Estimates, from a fitted model

# ML-estimated thermal conductivity [W/(cm K)]; ML-estimated formation enthalpy [eV/atom]
Sn2O3H2: 0.0195 -1.2
Cu3CrO5.9I0.1: 0.0264 -1.1
Gd2.97Fe5Pb0.03O12: 0.0443 -2.5
As2 Ca1 O8 Zn2: 0.0195 -2.0
As2 Sr3: 0.0151 -1.2
Cr1 Ge1 S3: 0.0358 -0.69
In3AsSe3: 0.0150 -0.57
GeO: 0.064 -1.4
In2 Ni1 O4: 0.071 -1.7
As10Cu4Sn: 0.0285 -0.07
Na2 Si1 Zn1: 0.0235 -0.12
Rh1 Sb1 Se1: 0.074 -0.63
Dy1 O9 Sc1 Y4: 0.0439 -3.9
Cs2 Te2 Zn1: 0.0067 -1.1
Ba0.45Sr0.55F2: 0.0352 -4.2
Al0.35Au0.65N: 0.166 -0.09
Pb0.97Co0.03F2: 0.0100 -2.4
Al2 Ge3 Se12 Zn3: 0.0151 -0.71
Sc0.08Al0.92N: 0.137 -1.7
Al1 S1: 0.116 -1.2
Bi2 Co6 O14 Te1: 0.0276 -1.3
Mo0.9Nb0.1S2: 0.333 -1.0
GeS0.53Se0.47: 0.0151 -0.33
Ga5 Se12 Y3: 0.0126 -1.3
ZrGa3IN4: 0.056 -0.9
Br3 N1 Sr3: 0.0132 -2.0
SrSnBiO3F: 0.0129 -2.3
Ag12 Ce9 Hf2 Sn14: 0.0115 -0.56
B6 Ga2 Na3 O15 Ru1: 0.0369 -2.4
GaFe2AgS4: 0.0231 -0.62
Cr1 Eu2 Ga2: 0.0186 -0.44
Al1 Sb1 Se3: 0.0098 -0.62